(10-1)-oriented Cs3NaS2 surface (P21/m)
functional: ML-r²SCAN+rVV10
surface energy γ: 0.27 J/m²

(001)-oriented BaSn3S4 surface (P21/m)
functional: ML-r²SCAN+rVV10
surface energy γ: 0.37 J/m²

(011)-oriented Zr8ClN2 surface (P21/m)
functional: ML-r²SCAN
surface energy γ: 1.64 J/m²

(-121)-oriented Tb4GePd2O12 surface (P-1)
functional: ML-r²SCAN
surface energy γ: 1.37 J/m²